Crystal; Theory; Remark; Static dielectric constant ε0
melt-quenched amorphous In0.66Al0.19W0.15O1.725; ML-r²SCAN; a learned potential made the glass; 15.3